{"formula": "Pb2Cu2NpTe5", "sg": "C2/m", "xc": "ML-r2SCAN meta-GGA", "density [g/cm³]": 7.83}